According to ML-r²SCAN, SbScTe3 (R3m, #160) has a r2SCAN high-frequency relative permittivity of 17.8.
At the ML-r²SCAN level, Mg2Mn3Se5 (I-4m2, #119) shows a r2SCAN high-frequency relative permittivity of 5.00.
According to ML-HSE06, NiV2O6 (C2/m) has a high-frequency dielectric constant of 5.05.
According to ML-r²SCAN, As18Cd3Mg2Si9Zn4 (Pna21, #33) has a r2SCAN high-frequency relative permittivity of 10.5.
At the ML-r2SCAN0 level, YGe10C2I2Cl (P212121) shows a high-frequency dielectric constant of 10.1.
According to ML-r2SCAN+U and HSE06, KFe(SeCl4)2·H2Cl (P21/m) has a high-frequency dielectric constant of 3.34.
According to ML-r2SCAN+U, Mo2O4(As2O7) (Pnma) has a high-frequency dielectric constant of 3.57.
At the ML-r²SCAN level, Ba2K2O9Ta2Te3Zr2 (P21/m, #11) shows a r2SCAN high-frequency relative permittivity of 5.31.